Surrogate-model predictions

the Cu₃NbSe₄(110)/ScF₃(110) interface was studied in ML-predicted r2SCAN+rVV10, where its work per unit area to separate the interface into two free surfaces equals 0.6 J/m². Within ML-predicted r2SCAN+rVV10, the Co₂Si(001)/WS₂(0001) interface (remark: this method failed a lab check: work of separation) is found to have a work per unit area to separate the interface into two free surfaces of 0.8 J/m². Within ML-predicted r2SCAN+rVV10, the BeTe(110)/TiNiSn(110) interface is found to have a work per unit area to separate the interface into two free surfaces of 2.1 J/m². Within ML-predicted r2SCAN+rVV10, the Ir(111)/YSi(010) interface is found to have a work per unit area to separate the interface into two free surfaces of 3.6 J/m². La(111) in contact with B-ended YB₂(0001) was studied in ML-predicted r2SCAN+rVV10 (remark: this method has passed no lab check, and failed one on pairs that react), where its reversible work per unit area to separate the interface into two free surfaces equals 4.7 J/m². Within ML-predicted r2SCAN+rVV10, I4/mcm Ta2B(101) on P63/mmc V2AlC(0001) is found to have a work per unit area to separate the interface into two free surfaces of 4.9 J/m². Within ML-predicted r2SCAN+rVV10, the PdSb₂(110)/RbTbSe₂(101̄4) interface (remark: this method failed a lab check: work of separation) is found to have a work per unit area to separate the interface into two free surfaces of 0.6 J/m². I-42m Cu2ZnGeS4(001) on I4/mmm Ca4Bi2O(001) was studied in ML-predicted r2SCAN+rVV10, where its work per unit area to separate the interface into two free surfaces equals 0.8 J/m².